Estimated by a model fitted to DFT

Calculations on substitutional Y on the Ga sublattice beside Na replacing a Ga atom in wurtzite GaN with ML-HSE06 yield a complex binding energy for total charge -2 of 0 eV.